Surrogate-model predictions

CuZn(110)–Al2O3(100) (β-gallia structure) interface; ML-r2SCAN+rVV10 (remark: this method failed a lab check: a work of adhesion's change between two substrates); interfacial cleavage energy: 0.48 J m⁻²